| Compound | Space group | System | Method | Formation energy [eV] |
|---|---|---|---|---|
| Y3CoTe2S4O22 | Cmc21 | V_O⁰ center, μ_O at the O-rich limit | ML-r2SCAN | 2.59 |